# ML estimates for possibly hypothetical materials (not simulated directly)

## tetragonal Co2 P2 Pr1(103) surface (I4/mmm)
ML-r2SCAN meta-GGA results
surface energy per unit area: 1.14 J/m²

## monoclinic Sm₂O₃
ML-r2SCAN meta-GGA results
bulk modulus: 145 GPa

## monoclinic C₈H₇NO₂S (P2₁/c), temp. 300 K
ML-r2SCAN+rVV10 results
lattice contribution to thermal conductivity in the isotopically pure limit: 1.50 W/(m·K)

## rhombohedral K1 Nd1 Te2 (R3̄m)
ML-r2SCAN+rVV10 results
remark: without LO-TO splitting
highest phonon wavenumber at q = 0 (without LO–TO splitting): 150 1/cm

## non-crystalline Mg–B–Al–O–N (39.3 at.% Mg, 7.2 at.% B, 5.2 at.% Al, 29 at.% O and 19.3 at.% N)
ML-r2SCAN+rVV10 results
remark: a learned potential made the glass
E_form: -2.05 eV per atom

## amorphous Co60N28Zr12
ML-r2SCAN meta-GGA results
remark: a learned potential made the glass
E_form: -0.17 eV per atom

## Ia-3 Gd2O3(110) on I4/mmm Na3PaF8(110)
ML-r2SCAN+rVV10 with HSE06 band edges results
remark: 4f levels left out
valence-band edge of Gd₂O₃ above that of Na₃PaF₈: 3.14 eV

## orthorhombic Ce1 Pt1 Rh1 (Pnma)
ML-r2SCAN, from the Fermi surface results
mean plasma frequency: 2.17 eV

## tetragonal Ba1 Cu4 In2 (I4/mcm)
ML-r2SCAN meta-GGA results
E_f: -0.14 eV per atom

## Pb2Cr2F10·H2O (Cmce), (001) surface
ML-r2SCAN+U results
ionization potential (IP): 6.62 eV

## orthorhombic Li1 N1 O1 Zr1(011) surface (Cmcm)
ML-r2SCAN meta-GGA results
surface energy per unit area: 1.04 J/m²

## monoclinic Na2 O2 Pb1(010) surface (C2/c), from the bulk band edges
ML-r2SCAN meta-GGA results
ionization potential (IP): 4.06 eV